{"formula": "Ni(111) on Ti-terminated Mn5Si3-structured Ti5Si3(0001)", "xc": "ML-r2SCAN+rVV10", "remark": "this method failed a lab check", "work of separation [J/m²]": 4.17}
{"formula": "Sc4LiGe2Ga", "sg": "R-3m, rhombohedral", "xc": "ML-r2SCAN meta-GGA", "shear modulus [GPa]": 46.2}